CaRb2MnF8 (I-4) was studied in ML-r2SCAN+U, where its distance to the next conduction band of its spin equals 0.2 eV.
Within ML-r²SCAN, CuAs2O6 (C2/c) is found to have a log moment slope with log volume of 0.0.